Machine-learning estimates, not calculations

ML-estimated r2SCAN+rVV10 gives Pm-3m TiRu(110) on R-3m B6P(10-11) (remark: this method failed a lab check: work of separation) a W_sep of 5.14 J m⁻².

ML-estimated r2SCAN+rVV10 predicts that Sb(0001) on PbF2(110) (fluorite structure) (remark: this method failed a lab check: a work of adhesion's change between two substrates) has a W_sep of 0.23 J m⁻².

ML-estimated r2SCAN+rVV10 gives ScB12(110) (Fm-3m) grown on Sr2ZnN2(001) (I4/mmm) (remark: this method failed a lab check: work of separation) a W_sep of 1.81 J m⁻².

ML-estimated r2SCAN+rVV10 predicts that Na(111) (Im-3m) grown on AlInAs2(100) (P-4m2) [zincblende (110)] (remark: this method failed a lab check: work of separation) has a W_sep of 1.01 J m⁻².

ML-estimated r2SCAN+rVV10 gives ScSb(100) (Fm-3m) grown on KH(110) (Fm-3m) (remark: this method failed a lab check: work of separation) a W_sep of 0.56 J m⁻².

ML-estimated r2SCAN+rVV10 predicts that Cmcm VB(010) on P63/mmc Cr2AlC(10-10) has a W_sep of 3.94 J m⁻².

ML-estimated r2SCAN+rVV10 predicts that HfS3(001) (P2_1/m) grown on HoNiSb(110) (F-43m) has a W_sep of 1.18 J m⁻².

ML-estimated r2SCAN+rVV10 gives Cu(100) (Fm-3m) grown on HfGe2(001) (Cmcm) a W_sep of 2.73 J m⁻².

ML-estimated r2SCAN+rVV10 predicts that P63/mmc ScTe(10-13) on Pm-3m CoGa(111) has a W_sep of 3.27 J m⁻².

ML-estimated r2SCAN+rVV10 predicts that Nb(111) (Im-3m) grown on InSe(0001) (P6_3/mmc) (remark: this method failed a lab check: work of separation) has a W_sep of 2.6 J m⁻².

ML-estimated r2SCAN+rVV10 predicts that In(101) on YSi(111) (remark: this method has passed no lab check, and failed one on pairs that react) has a W_sep of 1.35 J m⁻².

ML-estimated r2SCAN+rVV10 predicts that Ir(001) on CaWO4(112) (remark: this method failed a lab check: a work of adhesion's change between two substrates) has a W_sep of 0.99 J m⁻².

ML-estimated r2SCAN+rVV10 predicts that MoC(10-10) (P-6m2) grown on LuTaO4(010) (P2/c) (remark: this method failed a lab check: work of separation) has a W_sep of 0.5 J m⁻².

ML-estimated r2SCAN+rVV10 predicts that ZrMo2(100) (Fd-3m) grown on CaF2(110) (Fm-3m) (remark: this method failed a lab check: work of separation) has a W_sep of 1.08 J m⁻².

ML-estimated r2SCAN+rVV10 predicts that KLuS2(0001) (R-3m) grown on La2Pd2O5(100) (P4_2/m) has a W_sep of 0.69 J m⁻².

ML-estimated r2SCAN+rVV10 gives Pnma PdGe(011) on R3m KBrO3(11-20) (remark: this method failed a lab check: work of separation) a W_sep of 1.13 J m⁻².

ML-estimated r2SCAN+rVV10 predicts that PbSe(100) (Fm-3m) grown on GeS(100) (Pnma) has a W_sep of 0.42 J m⁻².

ML-estimated r2SCAN+rVV10 gives P6/mmm LaZn5(10-10) on P4/nmm PbClF(001) (remark: this method failed a lab check: work of separation) a W_sep of 0.68 J m⁻².

ML-estimated r2SCAN+rVV10 gives Pm-3m SrMg(100) on P63/mmc K3As(0001) (remark: this method failed a lab check: work of separation) a W_sep of 0.8 J m⁻².

ML-estimated r2SCAN+rVV10 gives NdAlO3(10-14) (R-3c) grown on ZrO2(100) (Pca2_1) a W_sep of 2.45 J m⁻².

ML-estimated r2SCAN+rVV10 predicts that NbB2(10-11) (P6/mmm) grown on InTe(111) (Fm-3m) has a W_sep of 1.25 J m⁻².

ML-estimated r2SCAN+rVV10 gives ThTe(111) (Pm-3m) grown on Th(100) (Fm-3m) a W_sep of 1.72 J m⁻².

ML-estimated r2SCAN+rVV10 gives HfH2(101) (I4/mmm) grown on Hf3AlN(010) (Cmcm) a W_sep of 3.14 J m⁻².

ML-estimated r2SCAN+rVV10 predicts that Ni2B(101) (I4/mcm) grown on Tm(0001) (P6_3/mmc) has a W_sep of 4.45 J m⁻².

ML-estimated r2SCAN+rVV10 gives NbAs(101) (I4_1md) grown on CsAu(110) (Pm-3m) (remark: this method failed a lab check: work of separation) a W_sep of 1.07 J m⁻².

ML-estimated r2SCAN+rVV10 gives B(01-12) (R-3m) grown on SrSe(100) (Fm-3m) a W_sep of 0.92 J m⁻².

ML-estimated r2SCAN+rVV10 gives LaH2(111) (Fm-3m) grown on Mo3Ge(111) (Pm-3n) a W_sep of 2.74 J m⁻².

ML-estimated r2SCAN+rVV10 predicts that TaB(001) (Cmcm) grown on CaSe(100) (Fm-3m) (remark: this method failed a lab check: work of separation) has a W_sep of 1.63 J m⁻².

ML-estimated r2SCAN+rVV10 gives Pm-3m ScPt3(100) on F-43m ZnSe(100) (remark: this method failed a lab check: work of separation) a W_sep of 2.14 J m⁻².

ML-estimated r2SCAN+rVV10 predicts that In(101) on InTaO4(−111) (remark: this method failed a lab check: a work of adhesion's change between two substrates) has a W_sep of 0.71 J m⁻².

ML-estimated r2SCAN+rVV10 predicts that Mn5Ge3(10-10) (P6_3/mcm) grown on NiB(010) (Cmcm) has a W_sep of 2.41 J m⁻².

ML-estimated r2SCAN+rVV10 predicts that BeSe(111)A (F-43m) grown on BaMg2P2(0001) (P-3m1) has a W_sep of 0.96 J m⁻².